Estimated by a model fitted to DFT

Pm-3m PrCd(111) on Pm-3m Ca3SnO(110) / surrogate r2SCAN+rVV10 (remark: this method failed a lab check: work of separation) / work of interfacial separation 1.39 J/m2
Nb2Se(001) (C2/m)/P(010) (Cmce) / surrogate r2SCAN+rVV10 (remark: this method failed a lab check: work of separation) / work of interfacial separation 0.81 J/m2